film of ZnSe(100) on cubic SrZrO₃(100), fit 2 by ML-r²SCAN+rVV10 (remark: this method failed a lab check) => work of separation 1.1 J/m²